A fitted model's guesses for possibly hypothetical materials (not calculations)

According to ML-DFT-r2SCAN, NaTl2Ga3F12 (space group R-3m) has a cohesion energy of 4.07 eV atom⁻¹.
According to ML-r2SCAN with HSE06 band edges, an Al-on-Cd antisite defect (Al$_{\mathrm{Cd}}$) in tetragonal LiCd$_2$AlO$_4$ (space group I-42m, #121) (remark: further charges may be stable) has a charge-state transition level (+1/0) under the CBM of 0.04 eV.